These calculated values have been blurred a little, so none is exact.

System: a vacancy of O next to a vacancy of O in rhombohedral LaAlO3 (R-3c); functional: approximate PBE0; complex binding energy (V<sub>O</sub><sup>×</sup> + V<sub>O</sub><sup>•</sup> → (V<sub>O</sub>–V<sub>O</sub>)<sup>•</sup>, isolated defects minus complex): 1.12 eV.
The complex binding energy (Al<sub>Hf</sub>′ + N<sub>O</sub><sup>••••</sup> → (Al<sub>Hf</sub>–N<sub>O</sub>)<sup>•••</sup>, isolated defects minus complex) for N incorporated on the O sublattice complexed with Al incorporated on the Hf sublattice in ordered Hf<sub>0.5</sub>Zr<sub>0.5</sub>O<sub>2</sub> (Pc, no. 7, atomically ordered alloy), according to approximate r²SCAN, is about 2.75 eV.
System: an O interstitial complexed with Zr incorporated on the Y sublattice in cubic O<sub>3</sub>Y<sub>2</sub>; functional: approximate PBE0; complex binding energy (Zr<sub>Y</sub><sup>•</sup> + O<sub>i</sub><sup>•</sup> → (Zr<sub>Y</sub>–O<sub>i</sub>)<sup>••</sup>, isolated defects minus complex): about -0.4 eV.
Note on Ti incorporated on the Hf sublattice complexed with C incorporated on the O sublattice in monoclinic HfO<sub>2</sub> (P2<sub>1</sub>/c, no. 14): complex binding energy (C<sub>O</sub><sup>••••</sup> + Ti<sub>Hf</sub><sup>×</sup> → (C<sub>O</sub>–Ti<sub>Hf</sub>)<sup>••••</sup>, isolated defects minus complex) with approximate r²SCAN is 0.3 eV.
For the complex binding energy (N<sub>O</sub><sup>×</sup> + N<sub>O</sub><sup>•••</sup> → (N<sub>O</sub>–N<sub>O</sub>)<sup>•••</sup>, isolated defects minus complex) for N on O's site next to N on O's site in InGaZnO4 (P2/m, an ordered alloy) (remark: N_O–N_O(+3) may not be converged; the host may rearrange around N_O(+3); N_O(+3) may not be converged), the approximate HSE value is about 3.24 eV.
The complex binding energy (Fermi level at the valence band maximum, isolated defects minus complex) obtained with approximate HSE for an O vacancy complexed with Hf incorporated on the Al sublattice in rhombohedral AlLaO<sub>3</sub> (R-3c, no. 167) is -1.23 eV.
